About these data: all values are estimated by a machine-learned model of the named method and are neither calculated nor measured. Some random noise has been added.

The ML-predicted HSE06 value of the sequential binding energy (energy with which the preformed neutral cluster holds one further neutral interstitial) for the Cr_i defect attached to a single Mg3V defect in α-Ge is 2.8 eV.
The ML-predicted HSE06 result for the pair binding energy (energy cost of separating the pair) for neutral pair from neutral constituents of an Al–Mn defect pair (Al_Si–Mn_Si) in zinc-blende SiGe (F4̄3m, no. 216, compositionally ordered alloy) is 0.7 eV.
The ML-predicted HSE06 result for the complex binding energy (neutral pair from neutral constituents, positive = bound) of the V(Si)–Sc(Si) center in zinc-blende SiGe (F-43m, No. 216, an ordered alloy) is 2.44 eV.
ML-predicted HSE06 pair binding energy (> 0 is attractive) for neutral defects for a nitrogen interstitial defect complexed with an oxygen interstitial defect in Si-I: 0.96 eV.
